Machine-learning estimates, not calculations

With ML-r2SCAN, we obtain for Ti(i)^+2 in ZnSe (space group F-43m) (zinc-blende) a long-range migration barrier of 1.22 eV.
Calculations on Te at a site normally held by O as a nearest neighbour of the V_Al defect in corundum (Al2O3) with surrogate HSE06 yield a binding energy (positive if they attract) (Fermi level at the conduction band's bottom) of 1.54 eV.
With ML-predicted HSE06, we obtain for the As_Ga substitutional defect directly beside the Al_Ga substitutional defect in wurtzite GaN a charge-neutral pair binding energy of 0.06 eV.
With estimated HSE06, we obtain for an extra, interstitial Co atom paired with an O_i interstitial in diamond cubic Si (space group Fd-3m) a charge-conserving binding energy for Co_i(+1) + O_i(0) → Co_i–O_i(+1) of 0.41 eV.
With ML-predicted r2SCAN, we obtain for the Cl_N-V_N pair in charge state +1 in Si2N2O (orthorhombic) a rate-limiting migration barrier of 4.72 eV.
Calculations on B at a C site paired with Ca substituting for C in zinc-blende SiC with ML-HSE06 yield a complex binding energy with E_F at the valence band's top of 1.3 eV.
Calculations on N_O + V_O complex in charge state -1 in HfO2 (space group Pca21) (polar orthorhombic) with estimated HSE06 yield a migration barrier of 2.91 eV.
Calculations on a vacancy left by a missing Hf atom as a nearest neighbour of a single Al atom replacing Hf in hafnon, HfSiO4 with ML-predicted HSE06 yield a binding energy (positive if they attract) (Al_Hf(-1) + v_Hf(0) → Al_Hf–v_Hf(-1)) of 0.6 eV.